ML-r2SCAN predicts that amorphous Co49Ga15Ta36 (remark: a learned potential made the glass) has an average number of nearest neighbors per atom of 12.3.
ML-r2SCAN shifted to the HSE06 gap predicts that Sr2(SO4)2·H2O (P3121) has a direct absorption coefficient at 589 nm of 0.0 per μm.